Predictions of a model fitted to DFT for possibly hypothetical materials (not simulated directly)

ML-r2SCAN shifted to the HSE06 gap run on Gd₂CoZnP₂O₂ [P4̄m2] finished: direct optical absorption coefficient α at λ = 589 nm = 6.9 per μm
ML-r2SCAN shifted to the HSE06 gap + spin-orbit coupling run on NdSbO4 [Pmn21] finished: direct optical absorption coefficient α at λ = 589 nm = 0.0 per μm
ML-r2SCAN+rVV10 shifted to the HSE06 gap run on CsRbIn2Br8 [R-3] finished: direct optical absorption coefficient α at λ = 589 nm = 0.0 per μm
ML-r2SCAN shifted to the HSE06 gap run on NaSb(PO₄)₂ [P3̄] finished: direct optical absorption coefficient α at λ = 589 nm = 0.0 per μm
ML-r2SCAN+rVV10 shifted to the HSE06 gap run on C₁₆Cl₁₂CuN₄O₄ [P1] finished: direct optical absorption coefficient α at λ = 589 nm = 0.0 per μm
ML-r2SCAN shifted to the HSE06 gap run on BaBeTe₂ (barium beryllium telluride) [C2/c] finished: direct optical absorption coefficient α at λ = 589 nm = 0.1 per μm
ML-r2SCAN+rVV10 shifted to the HSE06 gap run on Sr4Y3I10N2Cl [R-3m] finished: direct optical absorption coefficient α at λ = 589 nm = 0.0 per μm
ML-r2SCAN+rVV10 shifted to the HSE06 gap run on C₈H₂₀N₁₀Te [P2₁/c] finished: direct optical absorption coefficient α at λ = 589 nm = 0.0 per μm
ML-r2SCAN+rVV10 shifted to the HSE06 gap run on Ag₃PuI₆ (silver plutonium iodide) [P2₁/c] finished: direct optical absorption coefficient α at λ = 589 nm = 0.0 per μm
ML-r2SCAN shifted to the HSE06 gap run on La₃Si₆N₁₁ [P4bm] finished: direct optical absorption coefficient α at λ = 589 nm = 0.0 per μm
ML-r2SCAN+U shifted to the HSE06 gap run on LiTi₈O₁₃ (lithium titanium oxide) [P1] finished: direct optical absorption coefficient α at λ = 589 nm = 21.3 per μm
ML-r2SCAN shifted to the HSE06 gap run on benitoite-type KCaP₃O₉ finished: direct optical absorption coefficient α at λ = 589 nm = 0.0 per μm
ML-r2SCAN+U shifted to the HSE06 gap run on SrHoCoO₄ (strontium holmium cobalt oxide) [Pnma] finished: direct optical absorption coefficient α at λ = 589 nm = 0.0 per μm
ML-r2SCAN+rVV10 shifted to the HSE06 gap run on Na₃Po₂S₄ [Pnma] finished: direct optical absorption coefficient α at λ = 589 nm = 13.5 per μm
ML-r2SCAN+rVV10 shifted to the HSE06 gap run on Mg2ZnTeO6 [Pna21] finished: direct optical absorption coefficient α at λ = 589 nm = 0.0 per μm
ML-r2SCAN shifted to the HSE06 gap run on Na₄SeSO₈ [P1] finished: direct optical absorption coefficient α at λ = 589 nm = 0.0 per μm